Fm-3m Mg2Ge(110)/P-3m1 AgScSe2(0001) heterojunction; ML-r²SCAN+rVV10 with HSE06 band edges; ΔEc (Mg2Ge relative to AgScSe2) -0.16 eV
Pnma GeSe(100)/Pna21 CdP2(100) heterojunction; ML-r²SCAN+rVV10 with HSE06 band edges; ΔEc (GeSe relative to CdP2) -0.68 eV
P-1 Mg2V2O7(001) on Fm-3m PbS(100); ML-r²SCAN+rVV10 with HSE06 band edges; ΔEc (Mg2V2O7 relative to PbS) 0.11 eV
I4/mmm Bi2O2Se(101)/6H SiC(0001)B heterojunction; ML-r²SCAN+rVV10 with HSE06 band edges; ΔEc (Bi2O2Se relative to SiC) -2.09 eV
Fm-3m NaI(110)/Pn-3m Ag2O(110) heterojunction; ML-r²SCAN+rVV10 with HSE06 band edges; ΔEc (NaI relative to Ag2O) 2.40 eV
I-42d AgInSe2(110) on P63mc ZnO(10-10); ML-r²SCAN+rVV10 with HSE06 band edges; ΔEc (AgInSe2 relative to ZnO) -0.28 eV
P3221 SiO2(10-10)/P42/mnm MgF2(101) heterojunction; ML-r²SCAN+rVV10 with HSE06 band edges; ΔEc (SiO2 relative to MgF2) -0.35 eV
F-43m ZnTe(110)/P-3m1 Ge2As2Te5(0001) heterojunction; ML-r²SCAN+rVV10 with HSE06 band edges; ΔEc (ZnTe relative to Ge2As2Te5) 1.13 eV
Fm-3m CaF2(110)/P-4m2 AlInAs2(001) [zincblende (100)] heterojunction; ML-r²SCAN+rVV10 with HSE06 band edges; ΔEc (CaF2 relative to AlInAs2) 2.67 eV
P4mm PbTiO3(210)/F-43m AlAs(100) heterojunction; ML-r²SCAN+rVV10 with HSE06 band edges; ΔEc (PbTiO3 relative to AlAs) -0.79 eV
Ia-3d Y3Al5O12(110)/P42/mnm MnF2(110) heterojunction; ML-r²SCAN+rVV10 with HSE06 band edges; ΔEc (Y3Al5O12 relative to MnF2) 0.53 eV
R-3m TlErS2(0001)/P4/nmm CaHI(001) heterojunction; ML-r²SCAN+rVV10 with HSE06 band edges (remark: 4f levels left out); ΔEc (TlErS2 relative to CaHI) 0.45 eV
F-43m LiZnN(110) on Cm AlGa3N4(010) [wurtzite (11-20)]; ML-r²SCAN+rVV10 with HSE06 band edges; ΔEc (LiZnN relative to AlGa3N4) -1.13 eV
I-42d MgSiAs2(110)/Fm-3m CaSe(100) heterojunction; ML-r²SCAN+rVV10 with HSE06 band edges; ΔEc (MgSiAs2 relative to CaSe) -0.34 eV
Cmce BaSiN2(010)/F-43m ZnTe(100) heterojunction; ML-r²SCAN+rVV10 with HSE06 band edges; ΔEc (BaSiN2 relative to ZnTe) 2.36 eV
I-42m NiSi3P4(100)/R-3m LaSb5O12(10-14) heterojunction; ML-r²SCAN+rVV10 with HSE06 band edges; ΔEc (NiSi3P4 relative to LaSb5O12) -0.66 eV
P-4m2 CdZnTe2(112) [zincblende (110)]/F-43m CuCl(110) heterojunction; ML-r²SCAN+rVV10 with HSE06 band edges; ΔEc (CdZnTe2 relative to CuCl) -0.53 eV
R-3m Sr3P2O8(0001) on Fm-3m KI(100); ML-r²SCAN+rVV10 with HSE06 band edges; ΔEc (Sr3P2O8 relative to KI) 2.23 eV
P4/nmm BaHCl(001)/P-4m2 InGaAs2(001) [zincblende (100)] heterojunction; ML-r²SCAN+rVV10 with HSE06 band edges; ΔEc (BaHCl relative to InGaAs2) 1.72 eV
Pm-3m KZnF3(100)/Fm-3m CdO(100) heterojunction; ML-r²SCAN+rVV10 with HSE06 band edges; ΔEc (KZnF3 relative to CdO) 3.45 eV
C2/m HgCdO2(11-1)/R-3c GaF3(10-14) heterojunction; ML-r²SCAN+rVV10 with HSE06 band edges; ΔEc (HgCdO2 relative to GaF3) -1.62 eV
Pm-3m BaSnO3(100)/Pm-3m LaAlO3(110) heterojunction; ML-r²SCAN+rVV10 with HSE06 band edges; ΔEc (BaSnO3 relative to LaAlO3) -2.30 eV
I23 Bi12GeO20(110)/Fm-3m RbI(100) heterojunction; ML-r²SCAN+rVV10 with HSE06 band edges; ΔEc (Bi12GeO20 relative to RbI) -1.48 eV
Pnma SnSe(100)/Fm-3m LiCl(100) heterojunction; ML-r²SCAN+rVV10 with HSE06 band edges; ΔEc (SnSe relative to LiCl) -3.62 eV